# A fitted model's guesses for known or invented materials (not calculations)

ML-r²SCAN+rVV10 predicts that Y2BaSe4 (space group Pnma, orthorhombic) (remark: without LO-TO splitting) has a highest Γ-point phonon frequency of 229 1/cm.

ML-r²SCAN+U gives Sr3FeBiO6 (space group P212121) (remark: without LO-TO splitting) a highest Γ-point phonon frequency of 617 1/cm.

ML-r2SCAN gives SnAuPt4Y5Sb4 (space group I-4, tetragonal) (remark: without LO-TO splitting) a highest Γ-point phonon frequency of 185 1/cm.

ML-r2SCAN gives Zn4Be15Sb8Te15 (space group P21, monoclinic) (remark: without LO-TO splitting) a highest Γ-point phonon frequency of 551 1/cm.

ML-r²SCAN+U gives V2MgF12 (space group R-3, rhombohedral) (remark: without LO-TO splitting) a highest Γ-point phonon frequency of 774 1/cm.

ML-r²SCAN+U gives Zn3TeSe6 (space group R3, rhombohedral) (remark: without LO-TO splitting) a highest Γ-point phonon frequency of 228 1/cm.

ML-r²SCAN+U predicts that NiGeF6 (space group P-1, triclinic) (remark: without LO-TO splitting) has a highest Γ-point phonon frequency of 665 1/cm.

ML-r2SCAN gives HfBa4C3O12 (space group R3m, rhombohedral) (remark: without LO-TO splitting) a highest Γ-point phonon frequency of 1391 1/cm.